ML-r2SCAN with HSE06 band edges predicts that Fe replacing La (FeLa) in orthorhombic La2TiO5 (in the growth limit that most favours this defect) (remark: further charges may be stable) has a defect formation energy with EF halfway between the VBM and CBM of 1.80 eV.
ML-r2SCAN with HSE06 band edges predicts that a S-on-Au antisite defect (SAu) in tetragonal RbAuS2 in P4/mbm (in the growth limit that most favours this defect) (remark: further charges may be stable) has a defect formation energy with EF halfway between the VBM and CBM of 1.04 eV.
an ML model of the study of a defect (r2SCAN, against HSE06's band edges) predicts that Pt on Zn's site in ZnMnGa4S8 in C2 (remark: further charges may be stable) has a defect formation enthalpy at mid-gap EF under the growth conditions most favourable to the defect of 1.20 eV.
ML-r2SCAN with HSE06 band edges gives N replacing O (NO) in rhombohedral double perovskite Ba2BiSbO6 (in the growth limit that most favours this defect) (remark: further charges may be stable) a defect formation energy with EF halfway between the VBM and CBM of 2.79 eV.
ML-r2SCAN+rVV10 with HSE06 band edges predicts that a vacant Zn site (VZn) in monoclinic AgZnAlTe3 in Cm (in the growth limit that most favours this defect) (remark: further charges may be stable) has a defect formation energy with EF halfway between the VBM and CBM of -0.06 eV.
ML-r2SCAN with HSE06 band edges gives Mn on Na's site in Na2MnSe2 in Ibam (in the growth that favours it most) (remark: further charges may be stable) a defect formation energy with EF halfway between the VBM and CBM of 0.57 eV.
an ML model of the study of a defect (r2SCAN, against HSE06's band edges) predicts that interstitial F in GaAlO3 in R-3 (remark: further charges may be stable) has a defect formation enthalpy at mid-gap EF under the growth conditions most favourable to the defect of 4.73 eV.
ML-r2SCAN+rVV10 with HSE06 band edges predicts that O replacing S (OS) in trigonal tin disulfide (SnS2) in P-3m1 (in the growth limit that most favours this defect) (remark: further charges may be stable) has a defect formation energy with EF halfway between the VBM and CBM of 0.69 eV.